Rough figures, taken from calculations and perturbed at random

Calculations on zirconium at an aluminum site beside a F_O substitution in α-Al2O3 with approximate HSE06 yield a transition level above valence band (0/-1) of 6.88 eV.